| Crystal | Symmetry | Functional | Remark | Result |
|---|---|---|---|---|
| amorphous Ca0.7Si0.3O0.95P0.24/GaN interface | - | ML-r2SCAN with hybrid band edges | a learned potential made the glass; this method failed a lab check | electron barrier 1.80 eV |
| WTeAs | Pnma | ML-r²SCAN | without LO-TO splitting | highest zone-center phonon 260 cm-1 |